Values estimated by a neural network for known or invented materials (not calculations)

ML-r2SCAN run on potassium ruthenium fluoride (KRuF5) in I4/mmm finished: predicted VBM–CBM gap = 0.77 eV
ML-r2SCAN run on a-Si-Y-O (cation ratio Si:Y = 83:17) (remark: a learned potential made the glass) finished: predicted gap with tail states = 4.86 eV
ML-r2SCAN+rVV10 with HSE06 band edges run on PbI2 monolayer/Ta2Se (remark: this method failed a lab check) finished: Ec − EF at the interface = -0.31 eV
ML-r2SCAN+rVV10 with HSE06 band edges run on CaIn2P2(10-12)/SiC(111)B (F-43m) heterojunction finished: valence band discontinuity ΔEv (positive if higher in CaIn2P2) = 1.59 eV